Estimates, from a fitted model

For each compound: ML-estimated total thermal conductivity [W/m·K]; ML-estimated formation enthalpy [eV/atom]; ML-estimated modulus of compression [GPa]; ML-estimated fusion temperature [K]; ML-estimated shear modulus G [GPa]
CdGeN2 | 21.0 -0.13 164 1604 76
I6K2Ti | 0.490 -1.22 12.1 736 5.6
LiY0.22Lu0.78F4 | 3.79 -4.03 85 1127 35.4
As5Ce4Mg2 (P-3m1, #164) | 1.71 -1.36 66 1852 36.5
CuPtSb2 | 29.0 -0.36 105 1047 35.6
Cl6CuRb4 | 0.79 -1.85 16.5 727 6.9
AgGeSr | 16.9 -0.46 55 1230 30.7
FeOSb (Pbca, #61) | 5.2 -0.91 117 1357 82
NbSe0.43Cu3S3.57 | 2.91 -0.70 44.6 1384 26.2
P2Pt2Tb | 16.6 -1.06 161 1780 57
Er6Ho4O15 | 5.0 -3.90 151 2538 71
BaSm0.6Lu1.4Te4 | 0.85 -1.69 40.2 1659 21.6
ClRe3Te4 | 1.30 -0.30 29.5 1148 17.3
Ge2H2Mg4O9 | 5.8 -2.42 91 1584 61
H2Ni3S2 | 9.2 -0.30 96 873 40.8
Rb0.96Cs0.04CaF3 | 2.79 -3.74 49.9 1393 28.3
CsO3ReS | 1.78 -1.65 17.9 904 10.2
Ga2SbTe4I7 | 0.54 -0.37 13.9 583 7.4
Ba5Cl6GeO4 | 0.99 -2.83 42.3 1330 18.6
Lu3O13S2Tb3 | 1.76 -3.20 125 1838 53
Y2Te3 (C2/m) | 1.65 -1.61 37.1 1758 21.9
KC2N2.85O0.15 | 2.61 -0.13 17.9 547 7.9
O5Pr2Si | 2.73 -3.64 110 2171 54
P13Pt20Zr6 | 6.3 -0.85 194 1511 52